Surrogate-model predictions

| Formula | Functional | Remark | Work per unit area to separate the interface into two free surfaces [J/m^2] |
|---|---|---|---|
| Pm-3m MgPd(100) on Ama2 Sr2SnS4(100) | surrogate r2SCAN+rVV10 | this method failed a lab check: work of separation | 1.11 |
| R-3m B13C2(0001) on Fd-3m LaRu2(111) | surrogate r2SCAN+rVV10 | - | 4.82 |
| tetragonal TaAs(103)/hexagonal TaB2(10-11) | surrogate r2SCAN+rVV10 | - | 1.78 |
| cubic Mo3Ge(100)/cubic FeSi(100) | surrogate r2SCAN+rVV10 | this method failed a lab check: work of separation | 4.18 |